{"formula": "R-3m Sb(0001) on I41/a SrWO4(001)", "xc": "ML-r²SCAN+rVV10 with HSE06 band edges", "remark": "this method failed a lab check", "electron injection barrier [eV]": 1.85}